Machine-learning estimates (not first-principles results).

We ran ML-HSE on Cs$_3$EuMo$_3$O$_{12}$ [No. 10] and found that its predicted energy gap is 3.59 eV.
When Sr$_4$Te$_3$S [No. 13] is calculated with ML-HSE, the predicted energy gap is 2.48 eV.
We ran ML-HSE on LaTeCl [R-3m] and found that its predicted energy gap is 2.33 eV.
We ran ML-GW (G0W0 from r2SCAN) on Y$_2$B$_8$O$_{15}$ [No. 13] and found that its predicted energy gap is 8.91 eV.
We ran ML-HSE on Fe$_2$PtO$_4$ [No. 64] and found that its predicted energy gap is 1.78 eV.
We ran ML-HSE on Cs3Rb9Zr4H28 [R-3m] and found that its predicted energy gap is 3.52 eV.
When Ba$_{24}$CuMo$_7$O$_{48}$ [No. 1] is calculated with ML-HSE, the predicted energy gap is 1.59 eV.
We ran ML-HSE on MnAl$_2$CrO$_8$ [No. 65] and found that its predicted energy gap is 0.91 eV.
We ran ML-HSE06 with spin-orbit coupling on SrSc4Ga6Cu2Au [Pmm2] and found that its predicted energy gap is 0.00 eV.
We ran ML-HSE on K$_2$PbSnBr$_6$ [No. 146] and found that its predicted energy gap is 2.77 eV.
When Ba2TeI2 [R-3m] is calculated with ML-HSE06+D3, the predicted energy gap is 3.33 eV.
We ran an ML model of an optimally tuned hybrid on MgGe$_4$C$_4$O [No. 147] and found that its predicted energy gap is 2.66 eV.